Estimated by a model fitted to DFT

| formula | functional | remark | result |
|---|---|---|---|
| Fe(110) bonded to LaScO₃(010) (orthorhombic perovskite structure) | estimated r2SCAN+rVV10 | this method failed a lab check: a work of adhesion's change between two substrates | reversible work per unit area to separate the interface into two free surfaces 1.68 J/m^2 |
| R3̄m B₁₃C₂(0001) covered by I4/mcm Nb₅Si₃(101) | estimated r2SCAN+rVV10 | - | work per unit area to separate the interface into two free surfaces 4.21 J/m^2 |